Estimates, from a fitted model

For each compound: ML-estimated band gap [eV]; ML-estimated heat of formation [eV/atom]; ML-estimated volume per atom [Å³]
Eu3 F7 O3 Zn2: 3.69 -3.40 12.68
As3 Ga5 Se3 (Pmm2, no. 25): 1.57 -0.60 23.4
Pr₂Ti₂O₇ (praseodymium dititanate): 3.42 -3.62 12.41
Al₀.₀₆Ga₁.₉₄FeO₄: 2.75 -2.09 10.54
La2 S4 Zn1: 2.74 -2.04 23.2
FeCuSeO: 0.50 -0.76 16.68
KGaS₂ (potassium gallium disulfide): 3.65 -1.26 24.9
Pb₂.₂₇Sn₀.₇₃O₄: 2.55 -1.38 16.58
B₄H₀.₂Na₁.₈O₇: 4.95 -2.57 10.72
Zn0.03Be0.97O: 9.55 -3.10 7.25
Ba1 Cd3 Cl4 Se2: 2.88 -1.52 26.7
Sr₁.₇Eu₀.₃GeSe₄: 2.03 -1.51 28.1
GaSb0.71As0.29: 0.67 -0.26 26.6
Ge2Sb2Te3.94Se0.06S (R-3m): 0.65 -0.22 28.1
Sr3Ti2(SiO4)3: 1.53 -3.35 12.13
Bi1 Lu1 S9 Y4: 1.61 -1.93 22.5
B1 Cl1 Te1: 2.70 -0.38 26.5
AlCuOS: 3.02 -1.65 13.90
Zn₄.₅GaSn₁.₅O₈: 3.01 -1.84 12.44
Ni1 O2 Ta2 Te4: 0.39 -1.03 21.5
Fe₀.₃₅Sc₂.₆₅O₄: 3.40 -3.64 11.82
Ca₂.₁EuCu₀.₉Fe₄O₁₂: 0.70 -2.14 10.55
Ni₀.₂Mg₀.₈SiO₃ (R3̄c, no. 167): 5.53 -3.02 10.36
In5 Nb4 S13: 0.72 -0.94 21.6
Ag3 O8 Sm1 V2: 2.54 -2.02 13.88
Cu1 S4 Sn1 Yb1: 1.33 -1.08 21.3
Cu₂ZnSn₀.₇Ge₀.₃O₄: 1.85 -1.33 12.53
As1 Cu1 Zn1: 0.88 -0.17 15.87
Mn1 Nd2 Ni1 O6: 1.47 -2.81 11.34
MgAs2Rh4O12: 2.05 -1.38 11.28
Ga₀.₆Ge₀.₄: 0.72 -0.03 20.3
Rb₄P₂.₉₈Sb₀.₀₂Pd₃S₁₂: 1.94 -0.81 27.3